Rough figures, taken from calculations and perturbed at random.

The approximate hybrid DFT (HSE06) top of the highest hop in which the guest moves for diffusion of the O$_\text{Si}$-V$_\text{Si}$ complex in Si (Fd$\bar{3}$m, diamond-cubic, neutral charge state, unpaired electrons: 2) (remark: If the spin changes on the way, to 0 unpaired electrons, the barrier in r2SCAN could be as low as 1.97 eV; If the spin changes on the way, to 0 unpaired electrons, the barrier in HSE06 could be as low as 2.16 eV; In r2SCAN, in the smaller cell, this record's own spin lies at only 1.89 eV at the highest saddle of the path with 0 unpaired electrons) is 1.58 eV.
Property: top of the highest hop in which the guest moves; system: F migration by the vacancy mechanism in La2O3 (P-3m1, hexagonal, on O's site, paired with a vacancy of O, charge +1) (remark: At the highest saddle the closed shell isn't the lowest electronic state; In r2SCAN a state with 2 unpaired electrons is lower at the lowest form or the saddle, and no path was calculated in it); approximate DFT (r2SCAN) value: 1.9 eV.
If you need the top of the highest hop in which the guest moves for diffusion of the P$_\text{N}$-V$_\text{N}$ complex in ZrN (Fm$\bar{3}$m, rock-salt), approximate DFT (r2SCAN) gives about 4.2 eV.
The value we adopt for the approximate hybrid DFT (HSE06) top of the highest hop in which the guest moves of diffusion of the In$_\text{B}$-V$_\text{B}$ complex in BAs (F$\bar{4}$3m, zinc-blende, 3- charge state) (remark: The r2SCAN search in 216 sites also met a path whose top is at only about 3.4 eV) is 1.20 eV.
